formula	theory	remark	result
amorphous Ti$_{0.8}$Zr$_{0.2}$O$_2$ on a Ge$_7$Sn substrate	ML-r²SCAN with hybrid band edges	a learned potential made the glass; this method failed a lab check	CBO (Ti$_{0.8}$Zr$_{0.2}$O$_2$ relative to Ge$_7$Sn) 1.58 eV
amorphous P0.6Hf0.4O2.3 on GaN	ML-r²SCAN with hybrid band edges	a learned potential made the glass; this method failed a lab check	CBO (P$_{0.6}$Hf$_{0.4}$O$_{2.3}$ relative to GaN) 3.71 eV